{"formula": "PdInAs", "sg": "#216", "case": "(110) surface plane", "xc": "ML-DFT-r2SCAN", "work function [eV]": 4.44}